Estimated by a model fitted to DFT

Within surrogate HSE06, a P_Sc substitution paired with Si in place of one Sc atom in cubic Sc2O3 is found to have a Fermi-level-dependent binding energy at the conduction band's bottom of 0.61 eV.